Estimated by a model fitted to DFT

formula; method; remark; work of separation [J/m²]
Pmmn Cu3Sn(100)/Fm-3m Ir(111); ML-predicted r2SCAN+rVV10; -; 4.09
Fd-3m Si(100)/R-3m Ba3As2O8(01-12); ML-predicted r2SCAN+rVV10; -; 1.12
Pbam Y4C5(010) on I4/mmm TaNi2(112); ML-predicted r2SCAN+rVV10; -; 3.56
Im-3m Mo(100)/Fm-3m PbSe(111); ML-predicted r2SCAN+rVV10; this method failed a lab check: work of separation; 2.77
Fm-3m LuS(100)/Pnnm CuSe2(101); ML-predicted r2SCAN+rVV10; -; 2.31
Fm-3m Pd(111)/P63/mmc Li3P(0001); ML-predicted r2SCAN+rVV10; this method failed a lab check: work of separation; 1.77
P63/mmc Cd(0001)/Fm-3m ThN(111); ML-predicted r2SCAN+rVV10; -; 2.05
P4/mbm YB4(001)/Immm LiC(011); ML-predicted r2SCAN+rVV10; this method failed a lab check: work of separation; 2.35
Fm-3m Co2MnGe(100)/P-4m2 AlInP2(001) [zincblende (100)]; ML-predicted r2SCAN+rVV10; this method failed a lab check: work of separation; 2.62
Cmcm CaAg(001)/F-43m CdS(100); ML-predicted r2SCAN+rVV10; this method failed a lab check: work of separation; 1.66
Im-3m V(110)/P42/mnm ZnF2(100); ML-predicted r2SCAN+rVV10; this method failed a lab check: work of separation; 2.68
P-3m1 SiTe2(10-10) on F-43m ZnS(111)A; ML-predicted r2SCAN+rVV10; this method failed a lab check: work of separation; 0.81
Fdd2 Y3Ge5(010)/P4/nbm BaAl2Te4(100); ML-predicted r2SCAN+rVV10; this method failed a lab check: work of separation; 0.52
P63/mmc Hf(0001)/P63/mmc Na3P(0001); ML-predicted r2SCAN+rVV10; this method failed a lab check: work of separation; 0.89
YB2(10−11) covered by Cu(111); ML-predicted r2SCAN+rVV10; this method has passed no lab check, and failed one on pairs that react; 2.78
I4/mmm TiAl3(112)/Pmmn Cu3Ge(001); ML-predicted r2SCAN+rVV10; -; 2.79
Pm-3n Mo3Si(100)/P21/c Pd7Se2(001); ML-predicted r2SCAN+rVV10; -; 4.05
Fd-3m LaNi2(110)/Im-3m Nb(110); ML-predicted r2SCAN+rVV10; -; 3.33
Fd-3m Si(100)/Fm-3m TmN(100); ML-predicted r2SCAN+rVV10; -; 1.61
P212121 KAs(001) on P42/mnm MgTa2O6(100); ML-predicted r2SCAN+rVV10; -; 0.6
Fd-3m ZnFe2O4(100)/Fm-3m Ba2MgWO6(100); ML-predicted r2SCAN+rVV10; -; 1.87
R-3m RbTmO2(10-14)/R-3m MgCN2(01-12); ML-predicted r2SCAN+rVV10; -; 0.74
Pnma CaSnO3(001)/P-4m2 Ga2AsP(112) [zincblende (110)]; ML-predicted r2SCAN+rVV10; -; 1.39
Fm-3m Co2FeSi(111)/Pm-3m YAg(111); ML-predicted r2SCAN+rVV10; -; 3.86
Pnma NiGe(001) on I4/mcm AgAuF4(112); ML-predicted r2SCAN+rVV10; this method failed a lab check: work of separation; 1.43
Fm-3m Rb2PtCl6(110)/P41212 SiO2(100); ML-predicted r2SCAN+rVV10; -; 0.92
I4/mcm W2B(001)/I4/mmm Ba2ZrS4(001); ML-predicted r2SCAN+rVV10; this method failed a lab check: work of separation; 1.86
Pnma NdBO3(100)/Fm-3m LaN(100); ML-predicted r2SCAN+rVV10; -; 1.02
Pm-3m NiAl(110) on Pm-3m YPt3(100); ML-predicted r2SCAN+rVV10; -; 4.07
Fm-3m TaN(100)/R-3m La2GeI2(0001); ML-predicted r2SCAN+rVV10; this method failed a lab check: work of separation; 0.54
P213 RhSi(100) on Fm-3m Al(100); ML-predicted r2SCAN+rVV10; -; 2.62
P63/mmc AuSn(0001) on Pm-3m RuAl(110); ML-predicted r2SCAN+rVV10; -; 2.72